ML estimates for known or invented materials

Q: What does ML-r2SCAN give for Sr3PaIn6Pt9 (space group R3)?
A: The solar absorptivity of the opaque material is 40.7 %.

Task: estimate the ML-r2SCAN result for the silver aluminum germanide Ag$_5$AlGe (space group P4/mmm).
Answer: solar absorptivity of the opaque material 22.8 %

Task: estimate the ML-r2SCAN result for Rh3GaSb (space group P21/m).
Answer: solar absorptivity of the opaque material 43.1 %

Task: estimate the ML-r2SCAN result for intermetallic Ca$_4$Ni$_3$Ag (space group Pmm2).
Answer: solar absorptivity of the opaque material 43.0 %

Q: What does ML-r2SCAN give for the lanthanum hafnium cobalt phosphide La$_2$HfCoP (space group P4/mmm)?
A: The solar absorptivity of the opaque material is 46.6 %.

Q: What does ML-r2SCAN give for SrAl2Ga (space group R-3m)?
A: The solar absorptivity of the opaque material is 38.7 %.

Q: What does ML-r²SCAN+rVV10 give for intermetallic Sc$_3$Bi (space group Pm-3m)?
A: The solar absorptivity of the opaque material is 49.4 %.

Q: What does ML-r2SCAN give for intermetallic Y$_3$Zn$_3$Ir$_2$Pd (space group P-62m)?
A: The solar absorptivity of the opaque material is 37.1 %.

Task: estimate the ML-r2SCAN result for the platinum cobalt copper silicide PtCoCuSi (space group P4/m).
Answer: solar absorptivity of the opaque material 41.3 %

Task: estimate the ML-r2SCAN result for TaFe3Ru2 (space group Cmmm).
Answer: solar absorptivity of the opaque material 39.6 %

Task: estimate the ML-r2SCAN result for Ba2Pd6CoBi (space group R-3).
Answer: solar absorptivity of the opaque material 46.5 %

Q: What does ML-r2SCAN give for intermetallic Nb$_3$Cu$_7$Pd$_7$Pb$_3$ (space group P2/m)?
A: The solar absorptivity of the opaque material is 39.8 %.

Task: estimate the ML-r2SCAN result for intermetallic SrAg$_8$In$_3$ (space group R3m).
Answer: solar absorptivity of the opaque material 25.3 %

Task: estimate the ML-r2SCAN result for Fe$_6$GeAu$_6$ (space group Im-3).
Answer: solar absorptivity of the opaque material 35.9 %

Q: What does ML-r2SCAN give for intermetallic Hf$_8$Mg$_3$Sc$_2$Nb$_3$ (space group R-3m)?
A: The solar absorptivity of the opaque material is 38.0 %.

Q: What does ML-r2SCAN give for intermetallic Mn$_4$Ni$_3$Ir$_3$Rh$_2$ (space group P-42m)?
A: The solar absorptivity of the opaque material is 30.8 %.

Q: What does ML-r2SCAN give for Sc3VGa2 (space group Cmmm)?
A: The solar absorptivity of the opaque material is 48.8 %.

Task: estimate the ML-r2SCAN result for intermetallic Ba$_3$Pt$_7$Ag$_2$ (space group R-3m).
Answer: solar absorptivity of the opaque material 45.9 %

Q: What does ML-r2SCAN give for the magnesium osmium nitride MgOs$_3$N$_4$ (space group Cmcm)?
A: The solar absorptivity of the opaque material is 52.2 %.

Q: What does ML-r²SCAN+rVV10 give for La$_4$RhAsSe$_2$ (space group P2/m)?
A: The solar absorptivity of the opaque material is 64.7 %.

Q: What does ML-r2SCAN give for the calcium osmium aluminum boride CaOs$_2$Al$_2$B (space group P4/mmm)?
A: The solar absorptivity of the opaque material is 53.4 %.

Q: What does ML-r2SCAN give for the tin osmium gold selenide Sn$_{10}$Os$_7$Au$_8$Se$_{23}$ (space group P-4m2)?
A: The solar absorptivity of the opaque material is 59.1 %.

Q: What does ML-r2SCAN give for intermetallic Sr$_2$Ag$_4$Mg$_3$Al (space group P-4m2)?
A: The solar absorptivity of the opaque material is 20.0 %.

Q: What does ML-r2SCAN give for CsLuMnSb$_2$Au (space group Pmn2$_1$)?
A: The solar absorptivity of the opaque material is 61.8 %.

Q: What does ML-r2SCAN give for KZr$_2$SiIr$_2$ (space group I4/mmm)?
A: The solar absorptivity of the opaque material is 57.0 %.

Q: What does ML-r2SCAN give for the hafnium manganese cobalt silicide HfMnCoSi$_2$ (space group I-4m2)?
A: The solar absorptivity of the opaque material is 46.1 %.

Q: What does ML-r2SCAN give for intermetallic Sc$_{25}$Mn$_2$Al$_3$Cu$_{20}$ (space group P4/mmm)?
A: The solar absorptivity of the opaque material is 42.9 %.

Q: What does ML-r2SCAN give for intermetallic SrZrCu$_2$ (space group P4/mmm)?
A: The solar absorptivity of the opaque material is 46.6 %.

Task: estimate the ML-r2SCAN result for intermetallic CaTh$_2$Zn$_2$Ga$_2$ (space group R-3m).
Answer: solar absorptivity of the opaque material 40.3 %

Q: What does ML-r2SCAN give for intermetallic MgNiPt$_2$ (space group P4/mmm)?
A: The solar absorptivity of the opaque material is 32.8 %.

Q: What does ML-r2SCAN give for intermetallic Ag$_2$PtGa$_3$Sn$_4$ (space group P-4m2)?
A: The solar absorptivity of the opaque material is 23.6 %.

Q: What does ML-r²SCAN+rVV10 give for the calcium lanthanum lutetium telluride Ca$_3$La$_5$Lu$_5$Te$_{14}$ (space group I-4)?
A: The solar absorptivity of the opaque material is 67.1 %.